non-crystalline germanium-tellurium-sulfur (21 at.% Ge, 54 at.% Te and 25 at.% S) by ML-r²SCAN+D3 (remark: a learned potential made the glass) => predicted gap without tail states 1.19 eV
NiSb₂/N-terminated diamond (111) metal-semiconductor junction by ML-r2SCAN meta-GGA => interface energy 4.33 J/m²